an ML model of the study of adsorption in HSE06+D4 (starting from r2SCAN's structures) gives WSi<sub>2</sub> (110) (I4/mmm) a ΔE_F* (HSE06+D4) of -1.06 eV.
an ML model of the study of adsorption in HSE06+D4 (starting from r2SCAN's structures) predicts that YNbO<sub>3</sub> (301) (P4<sub>2</sub>/mnm) has an E<sub>ads</sub> of CO (HSE06+D4) of -2.09 eV.
ML-RPBE predicts that Ni<sub>2</sub>MoO<sub>4</sub> (100) (Cmc2<sub>1</sub>) has an E<sub>ads</sub> of OH (RPBE) of -0.14 eV.
ML-r2SCAN meta-GGA gives Na<sub>3</sub>Ti<sub>2</sub>Fe<sub>6</sub>Si<sub>6</sub>Ni<sub>2</sub> (100) (P4/mmm) a DFT-r2SCAN adsorption energy of atomic oxygen of -1.97 eV.
ML-r2SCAN meta-GGA predicts that UVIn (001) (I-4m2) has a DFT-r2SCAN adsorption energy of atomic hydrogen of -0.35 eV.
an ML model of the study of adsorption in HSE06 (starting from r2SCAN's structures) predicts that the (10-11) surface of MnNi2InO (P-3m1) has a HSE06 ΔE<sub>ads</sub>(H) of -0.47 eV.
ML-RPBE predicts that V<sub>5</sub>Se<sub>2</sub>S<sub>6</sub> (20-21) (P-3m1) has a RPBE adsorption energy of N of 0.47 eV.
an ML model of the study of adsorption in HSE06+D4 (starting from r2SCAN's structures) predicts that the (010) surface of MgAl2O4 (Pnma) has a ΔE_F* (HSE06+D4) of 0.47 eV.